Neural-network predictions for real and hypothetical materials (not calculations):

a stack with a mixed oxide of calcium (50%) and thallium (50%) between amorphous SiO$_{2}$ and amorphous HfO$_{2}$ was studied in ML-r2SCAN (remark: a learned potential made the glass; this method failed a lab check; the HfO2 is largely crystalline), where its threshold voltage shift equals -1.025 V.
a stack with a mixed oxide of lithium (75%) and titanium (25%) between amorphous SiO$_{2}$ and amorphous HfO$_{2}$ was studied in ML-r2SCAN (remark: a learned potential made the glass; this method failed a lab check; the HfO2 is largely crystalline), where its threshold voltage shift equals -0.780 V.
a stack with a mixed oxide of germanium (75%) and promethium (25%) between amorphous SiO$_{2}$ and amorphous HfO$_{2}$ was studied in ML-r2SCAN (remark: a learned potential made the glass; this method failed a lab check; the HfO2 is largely crystalline), where its threshold voltage shift equals -0.183 V.
Within ML-r2SCAN, amorphous SiO2/HfO2 with an oxide layer of 50% Sn and 50% Nb, at 3.6×10¹⁴ cations/cm² (remark: a learned potential made the glass; this method failed a lab check; the HfO2 is largely crystalline) is found to have a threshold voltage shift of -0.166 V.
Within ML-r2SCAN, a stack with a mixed oxide of promethium (75%) and yttrium (25%) between amorphous SiO$_{2}$ and amorphous HfO$_{2}$ (remark: a learned potential made the glass; this method failed a lab check; the HfO2 is largely crystalline) is found to have a threshold voltage shift of -0.521 V.
an amorphous SiO$_{2}$/HfO$_{2}$ gate stack with 3.6×10¹⁴ cations/cm² in its 50% Nd–50% Li oxide dipole layer was studied in ML-r2SCAN (remark: a learned potential made the glass; this method failed a lab check; the HfO2 is largely crystalline), where its threshold voltage shift equals -0.751 V.
Within ML-r2SCAN, a stack with a mixed oxide of tin (50%) and calcium (50%) between amorphous SiO$_{2}$ and amorphous HfO$_{2}$ (remark: a learned potential made the glass; this method failed a lab check; the HfO2 is largely crystalline) is found to have a threshold voltage shift of -0.465 V.
amorphous SiO2/HfO2 with an oxide layer of 50% Ca and 50% Sn, at 3.6×10¹⁴ cations/cm² was studied in ML-r2SCAN (remark: a learned potential made the glass; this method failed a lab check; the HfO2 is largely crystalline), where its threshold voltage shift equals -0.467 V.